Output of a DFT surrogate.

ML-r2SCAN+D3 run on amorphous Ge48Si8Se44 (remark: a learned potential made the glass) finished: predicted E_g (without band tails) = 1.39 eV
ML-r2SCAN run on amorphous (TiO2)0.508(SiO2)0.298(La2O3)0.105(MgO)0.088 (remark: a learned potential made the glass) finished: predicted band gap including tail states = 3.20 eV
ML-r2SCAN run on amorphous Ge0.78Ti0.22O1.607N0.262 (remark: a learned potential made the glass) finished: predicted band gap including tail states = 2.65 eV
ML-r2SCAN run on amorphous Sc0.65Ta0.35O1.212N0.426 (remark: a learned potential made the glass) finished: predicted band gap including tail states = 2.93 eV